Estimates from a network trained on simulations for possibly hypothetical materials (not first-principles results).

| compound | space group | case | theory | remark | result |
|---|---|---|---|---|---|
| (001) PbSb₆O₁₂ surface | P1̄, no. 2 | - | ML-r²SCAN | - | IP 5.70 eV |
| ZnS0.0625Se0.3125Te0.625/MgTe on MgTe(001) | - | - | ML-HSE06 + SOC | this method failed a lab check | Ec(MgTe) - Ec(ZnS₀.₀₆₂₅Se₀.₃₁₂₅Te₀.₆₂₅) 1.05 eV |
| Hf₄PbC₃ | P6₃/mmc, no. 194 | - | ML-r²SCAN | - | formation energy -0.92 eV atom⁻¹ |
| Lu₂GaSi₂ | Imm2, no. 44 | - | ML-r²SCAN | - | Drude plasma frequency 4.25 eV |
| PtSe₂(0001)/cubic ZrO₂(111) interface, lattice match 3 | - | - | ML-r2SCAN+rVV10 | this method failed a lab check | W_sep 0.39 J m⁻² |
| film of TiTc(100) on LaYO₃(100) | - | - | ML-r2SCAN+rVV10 with HSE06 band edges | this method failed a lab check | n-type Schottky barrier 2.24 eV |
| a-Ti₃₄H₆₆ (2.452 g/cm3) | - | - | ML-r2SCAN+rVV10 | a learned potential made the glass | elastic modulus (E) 208 GPa |
| (201) Nb₂NiB₂ surface | P4/mbm, no. 127 | - | ML-r²SCAN | - | surface energy σ 2.88 J m⁻² |
| Sr₂MgN₂ | P2₁/c, no. 14 | - | ML-r²SCAN | without LO-TO splitting | highest Γ-point phonon frequency 530 1/cm |
| interface of β-Al₀.₅In₀.₅GaO₃ with β-(Al₀.₇₅Ga₀.₂₅)₂O₃, pseudomorphic on β-Al₁.₅In₀.₂₅Ga₀.₂₅O₃(010) | - | - | an ML model of a dielectric-dependent hybrid + SOC | this method failed a lab check | Ev(β-Al₀.₅In₀.₅GaO₃) - Ev(β-Al₁.₅Ga₀.₅O₃) 0.43 eV |
| film of TiW(110) [bcc (110)] on PbPo(100) | - | - | ML-r2SCAN+rVV10 with HSE06 band edges | this method failed a lab check | n-type Schottky barrier -0.22 eV |
| amorphous Ni67Ge17Ta16 oxide | - | - | ML-r2SCAN+rVV10 | a learned potential made the glass | density 6.09 g/cm^3 |
| (122) Sc₄MgCu₃ surface | Pmmm, no. 47 | - | ML-r²SCAN | - | CO adsorption energy (r2SCAN) -2.85 eV |
| cadmium silicon arsenide | I4̄2d, no. 122 | interstitial arsenic, Δμ at the growth limit of lowest defect ΔHf | ML-r2SCAN with HSE06 band edges | further charges may be stable | midgap formation energy 2.84 eV |
| Ag₂Zn₃F₈ | C2/m, no. 12 | hydrogen interstitial, Δμ at the growth limit of lowest defect ΔHf | ML-r2SCAN with HSE06 band edges | further charges may be stable | midgap formation energy 1.03 eV |
| CaS(100)/Nb₂Se(001) interface | - | - | ML-r2SCAN+rVV10 | this method failed a lab check | W_sep 0.70 J m⁻² |